Approximate values from a learned model for possibly hypothetical materials.

We ran ML-r2SCAN on Ce2Mg3N6U (C2/m) and found that its V/N is 13.5 Å3/atom.

We ran ML-r2SCAN on BaFeS3 (Cc) and found that its ωLO,max at Γ is 435 cm-1.

We ran ML-r²SCANh on AlMn2O6Sb (R3) and found that its energy gain of the FM state over the most stable alternative spin configuration is -31 meV per magnetic atom.

We ran ML-r²SCAN+rVV10 on FHfN (R-3m) (at a temperature of 300 K) and found that its percent of lattice heat conduction due to interband phonon tunneling is 4.3.